Bi5CuS8 (space group F-43m) was studied in ML-r²SCAN, where its electronic contribution to the dielectric constant from r2SCAN equals 11.
Within ML-r2SCAN+U and HSE06, Li4Mn8Fe3AlO16 (space group P-4m2) is found to have an electronic dielectric constant of 3.8.
Within ML-HSE06, InBF5 (space group P4/n) is found to have an electronic dielectric constant of 2.3.
PtRbO2 (space group C2/c) was studied in ML-r²SCAN, where its electronic dielectric constant equals 5.0.
Sr4NbVSi3Ni10O24 (space group Cmmm) was studied in ML-r²SCAN, where its electronic contribution to the dielectric constant from r2SCAN equals 4.4.
Within ML-r2SCAN+U, CrP4O12 (space group C2/c) is found to have an electronic dielectric constant of 3.6.
Zn4B6O12S (space group I-43m) was studied in ML-r²SCAN, where its electronic dielectric constant equals 3.3.
Within ML-r²SCAN, Be4CaSr3Se2S6 (space group P3) is found to have an electronic dielectric constant of 4.8.
VNaCs2O4 (space group I-4) was studied in ML-r²SCAN, where its electronic contribution to the dielectric constant from r2SCAN equals 2.9.
Within ML-r2SCAN and r2SCAN+rVV10, Sn4SrTe5 (space group Immm) is found to have an electronic dielectric constant of 26.
LiCrGeO4 (space group P4/mmm) was studied in ML-r²SCAN, where its electronic contribution to the dielectric constant from r2SCAN equals 4.0.
Within ML-r²SCAN, Ti3Bi3YO12 (space group Pc) is found to have an electronic contribution to the dielectric constant from r2SCAN of 6.0.
Sn2Sr5KTe2S6 (space group Cm) was studied in ML-r²SCAN, where its electronic contribution to the dielectric constant from r2SCAN equals 6.0.
Within ML-HSE06, UTeO4·5H2O (space group P-1) is found to have an electronic dielectric constant of 2.8.
Within ML-r²SCAN, Ra3BaSbAsO (space group I4mm) is found to have an electronic contribution to the dielectric constant from r2SCAN of 7.7.
Within ML-HSE06, Zn2Be4SeS5 (space group P1) is found to have an electronic dielectric constant of 5.2.
Within ML-r²SCAN, Mo2SnO7 (space group P-3m1) is found to have an electronic contribution to the dielectric constant from r2SCAN of 4.1.
Ga4Sc2Sr6O15 (space group C2) was studied in ML-r²SCAN, where its electronic dielectric constant equals 3.6.
GaPd2Hf2Sb (space group I-42d) was studied in ML-r²SCAN, where its electronic dielectric constant equals 18.
Ag3GeF7 (space group Cm) was studied in ML-r²SCAN, where its electronic dielectric constant equals 2.9.
Ba3Ga3SbSi2O14 (space group P321) was studied in ML-HSE06, on the structure from r2SCAN+U, where its electronic dielectric constant equals 3.1.
CdYAcSe4 (space group P21) was studied in ML-r2SCAN and r2SCAN+rVV10, where its electronic dielectric constant equals 6.7.
Within ML-HSE06, InGaO3 (space group P-1) is found to have an electronic dielectric constant of 3.7.
BaGe2S3 (space group C2/c) was studied in ML-r²SCAN, where its electronic dielectric constant equals 7.3.
W7CrZn16O40 (space group P21) was studied in ML-HSE06, where its electronic dielectric constant equals 4.0.
Within ML-r2SCAN and r2SCAN+rVV10, Ba3AsSb (space group P21/c) is found to have an electronic dielectric constant of 9.
W2Ni2Ca3O12 (space group P1) was studied in ML-HSE06, on the structure from r2SCAN+U, where its electronic dielectric constant equals 5.8.
Within ML-HSE06, CaSrSi2P4 (space group I-4) is found to have an electronic dielectric constant of 8.
WMg2O5 (space group C2/c) was studied in ML-r²SCAN, where its electronic dielectric constant equals 4.1.
C10H7Br3N2O (space group P-1) was studied in ML-HSE06, where its electronic dielectric constant equals 3.1.
Within ML-HSE06, Sc3Lu3SbAsO12 (space group C2) is found to have an electronic dielectric constant of 4.2.
Within ML-HSE06, As2OS2 (space group P-1) is found to have an electronic dielectric constant of 6.1.